Formula	Symmetry	System	Theory	Remark	Result
ScSnS$_3$	#12	evaluated at temperature T = 300 K	ML-r2SCAN	-	isotopically pure lattice thermal conductivity 2.31 W/(m K)
GdScIn2CuP	P63/mmc	(20-23) surface	ML-r2SCAN	-	work function 3.83 eV
CdZn3S4	P3m1	at 300 K	ML-r2SCAN	-	isotopically pure lattice thermal conductivity 12.3 W/(m K)
GaBN$_2$	#26	nitrogen vacancy diffusion, ion charge: -3, path: the easiest	ML-r²SCAN on a learned potential's paths	-	migration barrier 2.73 eV
TiCr2 on diamond(110)	-	-	ML-r2SCAN	-	interface energy 2.98 J/m²
Pd$_3$SnBi (011)	#62	-	ML-RPBE	-	adsorption energy of O by RPBE 1.53 eV
YHoMg$_2$Ga$_2$O$_8$	#1	-	ML-HSE06	4f levels left out	predicted band gap 5.17 eV
Sr$_2$AlGaS$_5$	#29	-	ML-r2SCAN	without LO-TO splitting	top optical phonon 491 cm-1
a-Se$_{0.78}$Ge$_{0.12}$Ta$_{0.1}$	-	-	ML-r2SCAN	a learned potential made the glass	static dielectric constant 9.8
amorphous As48Se26Te26	-	-	ML-r²SCAN with HSE06's shift	a learned potential made the glass; this method failed a lab check	predicted Tauc gap 0.98 eV
AlSb$_{0.875}$As$_{0.125}$–InAs heterointerface grown on InP(001)	-	-	ML-HSE06 + SOC	this method failed a lab check	hole barrier from the first layer into the second 0.23 eV
InSe(0001) (P6$_3$/mmc)/BaSb$_2$O$_6$(10-12) stack	-	-	ML-r²SCAN+rVV10	this method failed a lab check	work of separation 0.29 J/m²
indium (10-10)	#194	-	ML-RPBE	-	adsorption energy of H by RPBE 0.53 eV
CsTh$_2$As$_2$P	#164	-	ML-r²SCANh	-	energy of formation -1.42 eV/atom
Mn13Cr2Co3P6O40	P31m	-	ML-r²SCAN+U	-	predicted band gap 0.92 eV
a-GeHfO$_x$ (Ge:Hf = 58:42)	-	-	ML-r2SCAN	a learned potential made the glass	static dielectric constant 11.0
GeFeNi$_6$	#123	-	ML-r2SCAN	-	plasma frequency 3.75 eV
a-Ge$_{0.38}$Te$_{0.27}$As$_{0.19}$Se$_{0.16}$	-	-	ML-r²SCAN with HSE06's shift	a learned potential made the glass; this method failed a lab check	predicted Tauc gap 0.60 eV
Ge(100)/Ba$_3$As$_2$O$_8$(0001) interface, fit 2	-	-	ML-r²SCAN+rVV10 with HSE06 band edges	-	valence offset (film less substrate) 3.64 eV
Si$_{18}$H$_{20}$CoN$_6$O$_{14}$	#2	-	ML-HSE06	-	predicted band gap 3.92 eV
Li4NiPtO6	C2/c	-	ML-r²SCAN+U	-	hole mass 3.2 m_e
amorphous Ca$_{0.9}$Tb$_{0.1}$O$_{1.05}$/Si	-	-	ML-r²SCAN with hybrid band edges	a learned potential made the glass; this method failed a lab check; 4f levels left out	electron barrier 1.11 eV
amorphous Ge0.6Zr0.4O2 on monolayer MoS2	-	-	ML-r²SCAN with hybrid band edges	a learned potential made the glass; this method failed a lab check	electron barrier 1.35 eV
a-Ta$_{0.65}$Ti$_{0.35}$O$_x$	-	-	ML-r2SCAN	a learned potential made the glass	static dielectric constant 22.1
ErRh3In2	Cccm, orthorhombic	-	ML-r2SCAN	4f levels left out	predicted band gap 0.00 eV
Ba$_4$Ta$_2$O$_9$	#174	-	ML-r2SCAN	-	bulk modulus 82 GPa
Ga$_{0.9375}$In$_{0.0625}$P–Al$_{0.6875}$In$_{0.3125}$As heterointerface grown on GaP(001)	-	-	ML-HSE06 + SOC	this method failed a lab check	electron barrier from the first layer into the second -0.47 eV
La$_{24}$Cu$_7$GeO$_{48}$	#12	-	ML-r²SCAN+U	-	energy of formation -3.08 eV/atom
In$_2$AlAs$_3$	#36	temperature: 300	ML-r2SCAN	-	mean lattice thermal conductivity with one isotope of each element at 300 K by the Boltzmann equation in r2SCAN 15.1 W/(m K)
La$_2$SiO$_4$ (012)	#6	-	ML-r2SCAN	-	surface energy 0.80 J/m2
Sc$_4$Te$_5$	#87	-	ML-r2SCAN	-	shear modulus 33.5 GPa
A15 tungsten	-	dilute Ga solute	ML-r2SCAN	-	heat of solution from its element 0.50 eV